In place of calculations or measurements, all entries below give a machine-learned model's estimate of what the named method would yield. Some random noise has been added.

When a nearest-neighbor Pt_Ge–Sb_Ge pair in germanium (Ge) is treated with surrogate HSE06, the complex binding energy (neutral pair from neutral constituents, energy cost of separating the pair) is 1.2 eV.
The table lists the surrogate HSE06 pairing energy (positive if bound) for neutral pair from neutral constituents for B on Ge's site next to Pt on Ge's site in diamond-cubic Ge (Fd-3m) as -0.1 eV.
Surrogate HSE06 predicts the Eb for neutral defects (positive if bound) for S on Si's site next to interstitial Pd in zinc-blende SiGe (F-43m, an ordered alloy) to be about 1.2 eV.
Within the surrogate HSE06 approximation, the attachment energy (one extra neutral interstitial joining a neutral cluster, positive if bound) for interstitial vanadium attached to a vacant site bordered by three Mg in substitutional positions in diamond-cubic Ge (Fd-3m) takes the value about 2.36 eV.
Method: surrogate HSE06; property: interstitial-to-cluster binding energy; structure: one chromium atom in an interstitial position added to the vacancy-centred Se2V cluster in diamond cubic Si (remark: all defects neutral); value: 2.07 eV.
Entry for a complex of vanadium at the germanium position and manganese at the germanium position in zinc-blende SiGe (alloy in an ordered configuration): surrogate HSE06 Eb (isolated defects minus complex) for neutral defects = 1.01 eV.
In the surrogate HSE06 description of the defect in Ge made by adding one ruthenium atom in an interstitial position to a complex of one vacancy and two Sn on adjoining lattice sites, the interstitial trapping energy (energy before capture minus energy after, neutral charge states throughout) is 3.0 eV.
